Surrogate-model predictions

compound, functional, remark, ideal work of separation [J/m2]
orthorhombic SiSe2 (110) covered by pyrite CuS2 (100), ML-predicted r2SCAN+rVV10, this method failed a lab check: work of separation, 0.19
rhombohedral CrBr3 (0001) covered by simple cubic Po (100), ML-predicted r2SCAN+rVV10, this method failed a lab check: work of separation, 0.37
cubic CaS (100) covered by cubic BaSnO3 (110), ML-predicted r2SCAN+rVV10, -, 0.9
CoAl(110) on LaInO3(001) (orthorhombic perovskite structure), ML-predicted r2SCAN+rVV10, this method failed a lab check: a work of adhesion's change between two substrates, 2.29
hexagonal TaSi2 (0001) covered by hexagonal V2AlC (0001), ML-predicted r2SCAN+rVV10, -, 5.96
orthorhombic CdP2 (110) covered by cubic FeS2 (100), ML-predicted r2SCAN+rVV10, -, 0.71
hexagonal MgB2 (10-10) covered by tetragonal Nb5Te4 (110), ML-predicted r2SCAN+rVV10, -, 1.58
cubic TmAu (110) covered by orthorhombic Nb2C (100), ML-predicted r2SCAN+rVV10, -, 3.17
C49 ZrSi2 (010) covered by cubic PdCu3 (100), ML-predicted r2SCAN+rVV10, -, 4.36
P63/mcm Ti5Si3(10-11) on R-3m NaInS2(10-14), ML-predicted r2SCAN+rVV10, this method failed a lab check: work of separation, 2.2
Pt(111) on N-ended Ti3AlN(111) (antiperovskite structure), ML-predicted r2SCAN+rVV10, "this method has passed no lab check, and failed one on pairs that react", 4.1
Pm-3m TmIn3(100) on Fm-3m Cs2SnCl6(100), ML-predicted r2SCAN+rVV10, this method failed a lab check: work of separation, 0.32